Machine-learning estimates for possibly hypothetical materials (not calculations):

| crystal | symmetry | system | method | remark | result |
|---|---|---|---|---|---|
| amorphous S76Ge9In8Te7 | - | - | ML-r²SCAN+rVV10 | a learned potential made the glass | per-atom formation energy -0.11 eV per atom |
| SrZn2Pd2O7 | Imm2 | - | ML-HSE06 | - | estimated band-gap energy 1.54 eV |
| trigonal Si3N4(10-10) on an In2O3(110) substrate | - | - | ML-r²SCAN+rVV10 | this method failed a lab check | work of separation 2.81 J m⁻² |
| TcV2 | I4/mmm, No. 139 | - | ML-r2SCAN | - | ωp 5.80 eV |
| junction between AlSb0.875As0.125 and In0.1875Al0.8125As0.9375Sb0.0625, (001) orientation, at the in-plane lattice constant of AlP | - | - | ML-HSE06 + spin-orbit coupling | this method failed a lab check | ΔEc (In0.1875Al0.8125As0.9375Sb0.0625 relative to AlAs0.125Sb0.875) 0.19 eV |
| Pm-3m VTc(110) on F-43m CuCl(110) | - | - | ML-r²SCAN+rVV10 with HSE06 band edges | this method failed a lab check | Schottky barrier Φn 0.99 eV |
| Mg0.6Zr0.4O1.4/4H-SiC interface | - | - | ML-r²SCAN with hybrid band edges | a learned potential made the glass; this method failed a lab check | electron injection barrier 0.46 eV |
| Sr2Pb4O2H2S5 | R-3m, No. 166 | - | ML-r²SCAN+rVV10 | - | bulk elastic modulus 41.8 GPa |
| InLiSeS | Pmc21, No. 26 | - | ML-r2SCAN | - | effective mass of holes 0.94 m₀ |
| AlMg3Sr | P21/m, No. 11 | - | ML-r2SCAN | - | bulk elastic modulus 33.7 GPa |
| TiAl2ZnN4 | Pc, No. 7 | - | ML-r2SCAN | - | ε(0) 11.1 |
| BaZnF4(010) on a Ti3AlC(100) substrate | - | - | ML-r²SCAN+rVV10 | this method failed a lab check | work of separation 1.16 J m⁻² |
| amorphous Hf34Ta30Sr18Al18 oxide | - | - | ML-r²SCAN+rVV10 | a learned potential made the glass | per-atom formation energy -3.38 eV per atom |
| single-layer InSe on a VSe2 electrode | - | - | ML-r²SCAN+rVV10 | - | rigid work of separation 0.25 J m⁻² |
| single-layer α-In2Se3 (tetrahedral In down) on a ZrC(100) electrode | - | - | ML-r²SCAN+rVV10 | - | rigid work of separation 0.42 J m⁻² |
| PtAu3Zr2As4 | P-4m2, No. 115 | - | ML-r2SCAN | - | bulk elastic modulus 123 GPa |
| NiAl2O4 | Imma | - | ML-HSE06 | - | estimated band-gap energy 4.67 eV |
| CrMoGaO6 | P42nm, No. 102 | - | ML-HSE06 | - | estimated band-gap energy 2.32 eV |
| amorphous SnO2-Ga2O3-MgO (molar ratio 55.6:18.3:26) | - | - | ML-r2SCAN | a learned potential made the glass | dielectric constant κ (static) 13.1 |
| In3Hf | I4/mmm, No. 139 | - | ML-r2SCAN | - | ωp 4.80 eV |
| Ga4Co3GdO12 | Im-3, No. 204 | - | ML-r²SCAN+U | - | electron band mass 6.2 m₀ |
| Mo2B(001)/YAlO3(001) Schottky contact | - | - | ML-r²SCAN+rVV10 with HSE06 band edges | this method failed a lab check | Schottky barrier Φn 3.01 eV |
| MgB4As4Se | I-4, No. 82 | (2 1 0) facet | ML-r²SCAN+rVV10 | - | valence band maximum below the vacuum level 5.21 eV |
| IrAs5P2 | P-4m2, No. 115 | (2 1 0) facet | ML-r²SCAN+rVV10 | - | valence band maximum below the vacuum level 5.02 eV |